Compound  Symmetry  Case  Functional  Remark  Result
Th2Ta2SnN4Po  P4/mmm  -  ML-r2SCAN  -  shear modulus 36.4 GPa
amorphous 45.2SnO2·19In2O3·19ZnO·16.7ZrO2  -  -  ML-r2SCAN+rVV10  a learned potential made the glass  energy of formation -2.03 eV/atom
MgSb2Rh2Pb3O12  Cm  -  ML-HSE06  -  predicted band-gap energy 2.06 eV
Zn5Sn3Ge2Sb5As5  I212121  -  ML-r2SCAN, quasi-harmonic to first order  -  r2SCAN-calculated average linear thermal expansivity at T = 300 K 7.2 ppm/°C
amorphous 58.8Ta2O5·31.9ZnO·9.2Nb2O5  -  -  ML-r2SCAN with HSE06's shift  a learned potential made the glass; this method failed a lab check  predicted Tauc gap energy ET 4.52 eV
amorphous 66ZrO2·34MgO  -  -  ML-r2SCAN with HSE06's shift  a learned potential made the glass; this method failed a lab check  predicted Tauc gap energy ET 5.27 eV
Ba2AgCu4Ga3  P-4m2  -  ML-r2SCAN  -  enthalpy of formation -0.18 eV/atom
MgSnH2S4  Imm2  -  ML-HSE06  -  predicted band-gap energy 2.21 eV
Ta3Sb2Te2AsSe  I4/mmm  -  ML-r2SCAN  -  intrinsic resistivity at 300 K 60 micro-ohm cm
Sr2CsN3  Cmc21  -  ML-HSE06  -  electronic contribution to the dielectric constant 5.12
Sb  I41/amd  Sc in dilute solid solution  ML-r2SCAN  -  solution energy referenced to the solute's elemental chemical potential -1.31 eV
In0.0625Ga0.9375As/In0.125Ga0.875As heterojunction, strained to GaAs (110)  -  -  ML-HSE06 + spin-orbit coupling  this method failed a lab check  band offset VBM(In0.0625Ga0.9375As) − VBM(In0.125Ga0.875As) -0.04 eV
Al3Sc(111) on LaScO3(100) (orthorhombic perovskite structure)  -  -  ML-r2SCAN+rVV10 with HSE06 band edges  -  ΦBn 1.80 eV
Al2GeTe  I-42d  -  ML-r2SCAN and r2SCAN+rVV10  -  static k value 12.3
amorphous Nb0.6Hf0.4O2.3 on InP  -  -  ML-r2SCAN with hybrid band edges  a learned potential made the glass; this method failed a lab check  conduction band offset (CBO, Nb0.6Hf0.4O2.3 relative to InP) 1.55 eV
orthorhombic perovskite KNbO3(010) deposited on tetragonal AlInAs2(112) [zincblende (110)]  -  -  ML-r2SCAN+rVV10 with HSE06 band edges  -  band offset VBM(KNbO3) − VBM(AlInAs2) -3.56 eV
MgZnBe2Te4  I-4  antisite Te on the Mg sublattice  ML-r2SCAN with HSE06 band edges  further charges may be stable  (0/-1) charge transition level above the VBM 1.81 eV
Ge8Se7S  Cc  S self-interstitial  ML-HSE06  further charges may be stable  (+1/0) charge transition level above the VBM 0.12 eV
ZrNi4Rh  F-43m  -  ML-r2SCAN  -  intrinsic resistivity at 300 K 25.7 micro-ohm cm
orthorhombic Ba2In2O5  -  In-site Sn  ML-r2SCAN with HSE06 band edges  further charges may be stable  (+1/0) charge transition level above the VBM 2.13 eV
amorphous Ti58Zr42 oxide  -  -  ML-r2SCAN  a learned potential made the glass  static dielectric constant 27.6
Ra(AsI6)2  P1  -  ML-r2SCAN+rVV10  -  me* 0.72 m_0
amorphous Sn98Zr2 oxynitride with 35% N  -  -  ML-r2SCAN with HSE06's shift  a learned potential made the glass; this method failed a lab check  predicted Tauc gap energy ET 1.89 eV
In(101) bonded to Si2N2O(110)  -  -  ML-r2SCAN+rVV10 with HSE06 band edges  -  ΦBn 4.10 eV